Machine-learning estimates for possibly hypothetical materials (not first-principles results)

[ML-r²SCAN+rVV10] monolayer HfSe2 on Tl(0001): ideal work of separation (unrelaxed) = 0.55 J m-2
[ML-r²SCAN+rVV10] ML PdS₂ supported on Ag (111): ideal work of separation (unrelaxed) = 0.78 J m-2
[ML-r²SCAN+rVV10] ML GeSe supported on RuAl (110): ideal work of separation (unrelaxed) = 3.11 J m-2
[ML-r²SCAN+rVV10] ML PdS₂ supported on graphite: ideal work of separation (unrelaxed) = 0.31 J m-2
[ML-r²SCAN+rVV10] monolayer h-BN on HfSiS: ideal work of separation (unrelaxed) = 0.28 J m-2
[ML-r²SCAN+rVV10] ML GaS supported on ZrC (100): ideal work of separation (unrelaxed) = 0.50 J m-2
[ML-r²SCAN+rVV10] monolayer arsenene on Ag(111): ideal work of separation (unrelaxed) = 0.83 J m-2
[ML-r²SCAN+rVV10] ML PtTe₂ supported on VS₂: ideal work of separation (unrelaxed) = 0.34 J m-2
[ML-r²SCAN+rVV10] ML InSe supported on Cr (110): ideal work of separation (unrelaxed) = 4.02 J m-2
[ML-r²SCAN+rVV10] ML HfS₂ supported on Rh (100): ideal work of separation (unrelaxed) = 2.02 J m-2
[ML-r²SCAN+rVV10] ML BiOCl supported on Mo (110): ideal work of separation (unrelaxed) = 0.89 J m-2
[ML-r²SCAN+rVV10] ML SnS₂ supported on TiN (110): ideal work of separation (unrelaxed) = 4.40 J m-2